Estimates for ideal, clean interfaces

{"compound": "magnesium silicon arsenide (001) covered by Ba₂ZrO₄(001)", "method": "ML-r2SCAN+rVV10", "work of separation W_sep [J/m^2]": 1.01}
{"compound": "SrZn₂As₂(0001) covered by titanium disilicide (010) (Cmcm)", "method": "ML-r2SCAN+rVV10", "remark": "this method failed a lab check: work of separation", "work of separation W_sep [J/m^2]": 2.05}
{"compound": "TbMg(110) covered by Nb₂B₃(010)", "method": "ML-r2SCAN+rVV10", "work of separation W_sep [J/m^2]": 2.81}
{"compound": "manganese bismuth (10-10) covered by TaNi₃(010)", "method": "ML-r2SCAN+rVV10", "work of separation W_sep [J/m^2]": 2.94}
{"compound": "barium calcium tungstate (110) covered by Pd₃Sn(110)", "method": "ML-r2SCAN+rVV10", "remark": "this method failed a lab check: work of separation", "work of separation W_sep [J/m^2]": 1.28}
{"compound": "I4/mcm Fe2B(101) on R-3m TlBiS2(01-12)", "method": "ML-r2SCAN+rVV10", "remark": "this method failed a lab check: work of separation", "work of separation W_sep [J/m^2]": 1.48}
{"compound": "molybdenum phosphide (10-10) covered by iron rhodium (110)", "method": "ML-r2SCAN+rVV10", "work of separation W_sep [J/m^2]": 3.51}
{"compound": "Ti₃O(10-11) covered by Ti₂AlN(0001)", "method": "ML-r2SCAN+rVV10", "work of separation W_sep [J/m^2]": 3.85}